Values estimated by a neural network for real and hypothetical materials (not simulated directly)

Sn2PbCO4 in P1, at 300 K by ML-r2SCAN -> κ_lat without phonon-isotope scattering 1.22 W/mK
Si2Ag2Te2SeS2 in Cmc21, No. 36, at 300 K by ML-r2SCAN+rVV10 -> κ_lat without phonon-isotope scattering 0.49 W/mK
NaCoCrF6 in P-31c, No. 163, at 300 K by ML-r2SCAN+U -> κ_lat without phonon-isotope scattering 3.5 W/mK
BSc3O6 in P21/m, No. 11, at 300 K by ML-r2SCAN -> κ_lat without phonon-isotope scattering 7.3 W/mK
LiCa3FeO6 in P21/m, No. 11, at 300 K by ML-r2SCAN+U -> κ_lat without phonon-isotope scattering 3.6 W/mK
Cd2Ag2GeTe4Se in P1, No. 1, at 300 K by ML-r2SCAN+rVV10 -> κ_lat without phonon-isotope scattering 0.69 W/mK
Sc3RhI14 in Cmmm, No. 65, temperature: 300 by ML-r2SCAN+D4 -> r2SCAN-BTE orientationally averaged lattice thermal conductivity at 300 K in the isotopically pure limit 0.40 W/mK
Tl2Te3S3O12F2 in C2/c, at 300 K by ML-r2SCAN -> κ_lat without phonon-isotope scattering 0.52 W/mK
Cs3MoS3 in C2/m, at 300 K by ML-r2SCAN+rVV10 -> κ_lat without phonon-isotope scattering 0.58 W/mK
Ge8O7Se in R3m, No. 160, at 300 K by ML-r2SCAN+rVV10 -> κ_lat without phonon-isotope scattering 5.6 W/mK
PtIn6Ge2O9 in Fm-3m, No. 225, at 300 K by ML-r2SCAN -> κ_lat without phonon-isotope scattering 3.21 W/mK
MgSi2B2O8 in P-1, No. 2, at 300 K by ML-r2SCAN -> κ_lat without phonon-isotope scattering 14.0 W/mK
Tm6WO12 in R-3, No. 148 by ML-r2SCAN -> r2SCAN-BTE orientationally averaged lattice thermal conductivity at 300 K in the isotopically pure limit 4.3 W/mK
P4H4Li2O6 in C2221, No. 20, at 300 K by ML-r2SCAN+rVV10 -> κ_lat without phonon-isotope scattering 2.11 W/mK
LaFeO3 in P42/m, No. 84, at 300 K by ML-r2SCAN+U -> κ_lat without phonon-isotope scattering 5.4 W/mK
Hf5ZrMoN10 in Cmc21 by ML-r2SCAN -> r2SCAN-BTE orientationally averaged lattice thermal conductivity at 300 K in the isotopically pure limit 8.0 W/mK
LiAsO2 in P-1, No. 2 by ML-r2SCAN -> r2SCAN-BTE orientationally averaged lattice thermal conductivity at 300 K in the isotopically pure limit 2.98 W/mK
Sr5Li3Mg2Ir5PbO24 in P1, at 300 K by ML-r2SCAN -> κ_lat without phonon-isotope scattering 2.07 W/mK
BaCuScS3 in Cmcm, No. 63, at 300 K by ML-r2SCAN -> κ_lat without phonon-isotope scattering 3.08 W/mK
Tm6TiSi2O15 in C2/c, at 300 K by ML-r2SCAN -> κ_lat without phonon-isotope scattering 2.51 W/mK
GeMoSe5 in Pc, No. 7, temperature: 300 by ML-r2SCAN+rVV10 -> r2SCAN-BTE orientationally averaged lattice thermal conductivity at 300 K in the isotopically pure limit 3.3 W/mK
BaMgZnP2 in Pnma, No. 62, temperature: 300 by ML-r2SCAN+rVV10 -> r2SCAN-BTE orientationally averaged lattice thermal conductivity at 300 K in the isotopically pure limit 2.52 W/mK
Ti2O(PO4)2 in R-3c, No. 167 by ML-r2SCAN -> r2SCAN-BTE orientationally averaged lattice thermal conductivity at 300 K in the isotopically pure limit 4.2 W/mK
Ca4Bi2S in Pmma, No. 51, temperature: 300 by ML-r2SCAN+rVV10 -> r2SCAN-BTE orientationally averaged lattice thermal conductivity at 300 K in the isotopically pure limit 0.98 W/mK
Li8SbNb7O24 in R3, at 300 K by ML-r2SCAN -> κ_lat without phonon-isotope scattering 4.0 W/mK
CaFe3Si4O12 in C2, at 300 K by ML-r2SCAN+U -> κ_lat without phonon-isotope scattering 4.1 W/mK
MgMnSe2 in P4/mmm by ML-r2SCAN+rVV10 -> r2SCAN-BTE orientationally averaged lattice thermal conductivity at 300 K in the isotopically pure limit 6.7 W/mK
Al2InAg6B3S12 in Cm, No. 8 by ML-r2SCAN+D4 -> r2SCAN-BTE orientationally averaged lattice thermal conductivity at 300 K in the isotopically pure limit 0.53 W/mK
ordered MgTe0.8S0.2 in P3m1, No. 156, at 300 K by ML-r2SCAN -> κ_lat without phonon-isotope scattering 7.1 W/mK
CdMnCr4Se8 in F-43m, No. 216, at 300 K by ML-r2SCAN -> κ_lat without phonon-isotope scattering 8.8 W/mK
ordered Ba1.5Sr0.5ZnAs2 in P6322, No. 182 by ML-r2SCAN+rVV10 -> r2SCAN-BTE orientationally averaged lattice thermal conductivity at 300 K in the isotopically pure limit 1.60 W/mK
Ba2HgF6 in P-3m1, No. 164, at 300 K by ML-r2SCAN -> κ_lat without phonon-isotope scattering 1.37 W/mK